Properties predicted by machine learning for possibly hypothetical materials (not simulated directly)

ML-r2SCAN meta-GGA gives orthorhombic Y4PtO3 (Cmmm) a rigidity modulus of 57 GPa.
ML-r²SCAN+rVV10 predicts that rhombohedral Ag12ZnS6 (R-3) has a rigidity modulus of 12 GPa.